Estimated by a model fitted to DFT

Fe<sub>3</sub>Al (110)/RbTmS<sub>2</sub> (10-14) stack
functional: surrogate r2SCAN+rVV10
remark: this method failed a lab check: work of separation
work of separation: 1.4 J/m²

MoC (10-11)/Sb (0001) stack
functional: surrogate r2SCAN+rVV10
work of separation: 1.7 J/m²

CeO<sub>2</sub> (110)/AlInN<sub>2</sub> (100) [wurtzite (11-20)] stack
functional: surrogate r2SCAN+rVV10
work of separation: 1.6 J/m²

Im-3m Nb(110) on Fdd2 PtF4(010)
functional: surrogate r2SCAN+rVV10
remark: this method failed a lab check: work of separation
work of separation: 6.1 J/m²

P63/mmc GaS(0001) on C2/m ZnV2O6(001)
functional: surrogate r2SCAN+rVV10
work of separation: 0.2 J/m²

Rh<sub>2</sub>P (110)/GaSb (110) stack
functional: surrogate r2SCAN+rVV10
remark: this method failed a lab check: work of separation
work of separation: 1.9 J/m²

Nb<sub>5</sub>Te<sub>4</sub> (110)/ferroelectric orthorhombic ZrO<sub>2</sub> (100) stack
functional: surrogate r2SCAN+rVV10
remark: this method failed a lab check: work of separation
work of separation: 1.1 J/m²

C2/m Ni3Sn4(001) on I4/mmm Sr2TiO4(001)
functional: surrogate r2SCAN+rVV10
remark: this method failed a lab check: work of separation
work of separation: 0.8 J/m²